Machine-learning estimates, not calculations

P42/mnm ZnSb2O6(100) on Pnnm RuSb2(110) by ML-r2SCAN+rVV10 => work of separation 0.8 J/m2
Fm-3m TaN(100)/Pnma CaSnO$_3$(001) by ML-r2SCAN+rVV10 (remark: this method failed a lab check: work of separation) => work of separation 3.1 J/m2
P6$_3$/mmc Hf(0001)/R3m InSe(0001) by ML-r2SCAN+rVV10 (remark: this method failed a lab check: work of separation) => work of separation 1.8 J/m2
P4/nmm PbClF(001)/P6$_3$/mmc CaIn$_2$P$_2$(0001) by ML-r2SCAN+rVV10 => work of separation 0.6 J/m2
Pnma SrHfO$_3$(101)/I4/mmm Ba$_2$SnO$_4$(001) by ML-r2SCAN+rVV10 => work of separation 2.6 J/m2
Pbam Ru$_5$Si$_3$(100)/Fm-3m ScSe(100) by ML-r2SCAN+rVV10 => work of separation 2.5 J/m2
Pnma Ca3SiO(100) on Fm-3m NaF(100) by ML-r2SCAN+rVV10 => work of separation 0.4 J/m2
Fm-3m KBr(110) on Fd-3m C(111) by ML-r2SCAN+rVV10 => work of separation 0.4 J/m2
SrMoO$_3$(110) (cubic perovskite structure)–Ca(001) interface by ML-r2SCAN+rVV10 (remark: this method has passed no lab check, and failed one on pairs that react) => work of separation 1.7 J/m2
Pnma LaInO$_3$(001)/Pm-3m SrZrO$_3$(110) by ML-r2SCAN+rVV10 => work of separation 3 J/m2
R32 Ni$_3$Se$_2$(10-11)/Fm-3m HgPo(110) by ML-r2SCAN+rVV10 => work of separation 1 J/m2
P-6m2 WC(10-11) on Pm-3m TiIr3(110) by ML-r2SCAN+rVV10 => work of separation 6 J/m2
P42/mnm RuIn3(101) on F-43m AlAs(110) by ML-r2SCAN+rVV10 => work of separation 1.4 J/m2
Im-3m Mo(100)/I4/mmm HfH$_2$(112) by ML-r2SCAN+rVV10 => work of separation 4.2 J/m2
P6/mmm BaAg$_5$(11-21)/Fm-3m ZrB$_{12}$(100) by ML-r2SCAN+rVV10 => work of separation 2.1 J/m2
C2/m CoGe(001)/Fm-3m CdF$_2$(111) by ML-r2SCAN+rVV10 (remark: this method failed a lab check: work of separation) => work of separation 1.1 J/m2